Surrogate-model predictions

SnO2, substitutional Ba on the Sn sublattice diffusing with a Sn vacancy in charge state -6, rutile / ML-predicted r2SCAN / kinetic barrier to long-range diffusion 2.93 eV
germanium, Hf at a site normally held by Ge directly beside a single F interstitial / surrogate HSE06 (remark: shallow levels aren't counted) / E_C − ε(+1/-1) 0.58 eV
Si, Br in interstitial configuration in the -1 charge state, diamond-cubic / ML-estimated HSE06 / energy barrier for diffusion (excluding formation) 1.2 eV
hexagonal La2O3, B on La's site next to interstitial Cl / surrogate HSE06 (remark: shallow levels aren't counted) / location of ε(+2/+1) above the valence band edge 0.83 eV
HfZrO4 [Pc], La_Hf substitutional defect next to the Si_Zr substitutional defect, an ordered alloy / ML-predicted HSE06 / reaction energy gain for La_Hf(-1) + Si_Zr(+1) → La_Hf–Si_Zr(0) 0.71 eV
4H-SiC [P63mc], complex of an Al_C substitution and W on the C site / estimated HSE06 / binding energy, neutral complex from neutral partners 1.77 eV
GaSb, Mo_Ga bound to a nearest-neighbour Ga vacancy with charge 0, zinc-blende / surrogate r2SCAN / activation energy for migration 1.8 eV
ZrO2, diffusing Nb interstitials in the +1 charge state, tetragonal / ML-estimated r2SCAN / migration barrier 1.84 eV
wurtzite ZnO [P63mc], nearest-neighbour pair of Cl at an interstitial site and Re on the Zn sublattice / ML-predicted HSE06 (remark: shallow levels aren't counted) / +4/+3 ionization level above the VBM 0.65 eV
InGaZnO4 [P2/m], nearest-neighbor pair of yttrium at an indium site and a Ta_Ga substitution, an ordered alloy / estimated HSE06 / binding energy when E_F lies at the valence band's top 0.11 eV
GaN [P63mc], Li_Ga–V_Ga pair, q = -5, wurtzite / ML-predicted HSE06 / migration barrier 1.93 eV
bixbyite In2O3 [Ia-3], 1NN complex of F substituting for O with the Ca-on-In substitution / ML-estimated HSE06 / charge-conserving binding energy for Ca_In(-1) + F_O(+1) → Ca_In–F_O(0) 0.73 eV
theta-Al2O3 [C2/m], O monovacancy paired with Lu at a site normally held by Al at nearest-neighbour distance / estimated HSE06 / fixed-charge binding energy (q = +2) 0.62 eV
cubic InP [F-43m], Ga substituting for P adjacent to Cl at a site normally held by P / surrogate HSE06 / neutral complex dissociation energy 1.67 eV
polar orthorhombic HfO2, Nb substituting for Hf adjacent to a vacancy left by a missing O atom / ML-HSE06 / binding energy of the complex formed via Nb_Hf(0) + v_O(0) → Nb_Hf–v_O(0) 0.67 eV
alpha-quartz SiO2, Fe_i interstitial beside C at an O site / surrogate HSE06 / binding energy (positive if they attract) (C_O(-1) + Fe_i(0) → C_O–Fe_i(-1)) 2.22 eV
YF3, La interstitial [+3], orthorhombic / ML-HSE06 / migration barrier 1.97 eV
rock-salt TaC, S_Ta–V_Ta pair / surrogate r2SCAN / migration barrier 4.7 eV
wurtzite BeO, nearest-neighbor pair of the oxygen vacancy and germanium in place of one beryllium atom / estimated HSE06 (remark: shallow levels aren't counted) / 0/-1 level relative to the VBM 7.1 eV
cubic Sc2O3 [Ia-3], oxygen vacancy next to an extra, interstitial beryllium atom / surrogate HSE06 (remark: shallow levels aren't counted) / ε(+2/+1) − E_V 4.75 eV
AlAs, +2 state of Si_int, zinc-blende / ML-estimated HSE06 / rate-limiting migration barrier 1.11 eV
ceria (CeO2), 1NN complex of a single F interstitial with one H atom in an interstitial position / ML-predicted HSE06 / binding energy (positive if they attract) (F_i(0) + H_i(+1) → F_i–H_i(+1)) 0.36 eV
tetragonal SrTiO3, La on Sr's site next to Mn on Ti's site / ML-estimated HSE06 (remark: shallow levels aren't counted) / energy of the +3/+2 transition above the valence band top 0.44 eV
rhombohedral LaAlO3, one Na atom in an interstitial position paired with Nb at a site normally held by La at nearest-neighbour distance / estimated HSE06 (remark: shallow levels aren't counted) / E(0/-1) − E_VBM 5.22 eV